ML estimates (not simulated directly)

At the ML-r2SCAN meta-GGA level, orthorhombic AgGa(TeO3)2 (Pnma) shows a hole eff. mass of 4.1 m_e. According to ML-HSE06 with spin-orbit coupling where it matters, averaged at 300 K, over all directions, Cs2Cd3As2S11 (P1) (carriers: holes) has a direction-averaged hole mass from HSE06 of 3.8 m_e. According to ML-r2SCAN meta-GGA, orthorhombic HOB (Pbcm) has a hole eff. mass of 1.84 m_e. At the ML-r²SCAN+U level, triclinic PbCu7W8O32 (P1) shows a hole eff. mass of 5.5 m_e. At the ML-r²SCAN+U level, tetragonal Mg15NiO16 (P4/mmm) shows a hole eff. mass of 5.5 m_e. According to ML-r2SCAN meta-GGA, monoclinic C10H12N2O5S (P21) has a hole eff. mass of 9.7 m_e. At the ML-r2SCAN meta-GGA level, monoclinic Ta4SiPb7O20 (C2/c) shows a hole eff. mass of 2.46 m_e. According to ML-r²SCAN+rVV10, CaCO3·H2O (P31) has a hole eff. mass of 13.5 m_e.